Machine-learning estimates, not calculations

1. α-quartz SiO2, (Li_i + H_i) complex: ML-estimated HSE06 hybrid DFT binding energy (positive if they attract) (between neutral defects) 4.66 eV
2. zincblende ZnS, (Ti_Zn + Ge_Zn) complex: ML-estimated HSE06 hybrid DFT (remark: shallow levels aren't counted) transition level below conduction band (+1/0) 1.25 eV
3. c-In2O3, (Na_i + W_In) complex: ML-predicted HSE06 hybrid DFT binding energy (positive if they attract) (W_In(+3) + Na_i(+1) + 2 e⁻ → W_In–Na_i(+2)) -0.61 eV
4. HfO2 (space group Pca21), Mg on Hf's site next to Mn on Hf's site: ML-predicted HSE06 hybrid DFT (remark: shallow levels aren't counted) transition level above valence band (-3/-4) 3.53 eV
5. AlN, (Lu_Al + C_Al) complex: ML-HSE06 hybrid DFT binding energy (positive if they attract) (C_Al(-1) + Lu_Al(0) → C_Al–Lu_Al(-1)) 0.93 eV
6. beta-Ga2O3, (Mn_i + Zn_Ga) complex: estimated HSE06 hybrid DFT (remark: shallow levels aren't counted) transition level above valence band (0/-1) 4.04 eV
7. h-BN (space group P6_3/mmc), (N_i + Nb_B) complex: ML-estimated HSE06 hybrid DFT binding energy (positive if they attract) (between neutral defects) 4.03 eV
8. tetragonal ZrO2, migration of the W interstitial, q=+3: ML-predicted HSE06 hybrid DFT migration barrier 2.37 eV
9. Si, (Cu_i + Te_Si) complex: surrogate HSE06 hybrid DFT (remark: shallow levels aren't counted) transition level above valence band (+3/+2) 0.15 eV
10. 4H-SiC (space group P63mc), Se on C's site next to Sn on C's site: estimated HSE06 hybrid DFT binding energy (positive if they attract) (Se_C(+2) + Sn_C(0) → Se_C–Sn_C(+2)) -0.1 eV
11. ZnO, (Nb_Zn + As_O) complex: ML-HSE06 hybrid DFT (remark: shallow levels aren't counted) transition level above valence band (+2/+1) 1.88 eV
12. Al2O3 (space group C2/m), Fe migration by the interstitial mechanism, θ-phase, charge +2: estimated HSE06 hybrid DFT migration barrier 0.51 eV
13. sinoite (Si2N2O), (Mn_i + As_Si) complex: ML-predicted HSE06 hybrid DFT binding energy (positive if they attract) (As_Si(-1) + Mn_i(-1) → As_Si–Mn_i(-2)) 1.38 eV
14. wurtzite GaN (space group P63mc), interstitial Be next to interstitial Li: estimated HSE06 hybrid DFT binding energy (positive if they attract) (Be_i(+2) + Li_i(+1) + 2 e⁻ → Be_i–Li_i(+1)) -0.13 eV
15. CuAu-type In0.5Ga0.5As, (Sb_Ga + Ag_Ga) complex, an ordered alloy: surrogate HSE06 hybrid DFT binding energy (positive if they attract) (between neutral defects) 1.72 eV
16. fluorite CaF2, (Na_i + Cu_i) complex: ML-estimated HSE06 hybrid DFT binding energy (positive if they attract) (between neutral defects) 2.44 eV
17. C (space group Fd-3m), (N_i + Ru_C) complex: estimated HSE06 hybrid DFT binding energy (positive if they attract) (between neutral defects) 3.57 eV
18. rutile GeO2, migration of the B interstitial, q=-1: ML-estimated r2SCAN meta-GGA migration barrier 1.55 eV
19. HfZrO4 (space group Pc), W on Zr's site next to Y on Hf's site, an ordered alloy: ML-estimated HSE06 hybrid DFT (remark: shallow levels aren't counted) transition level above valence band (-2/-4) 5.17 eV
20. Ge, migration of the Au interstitial, q=-1: ML-predicted r2SCAN meta-GGA migration barrier 0.62 eV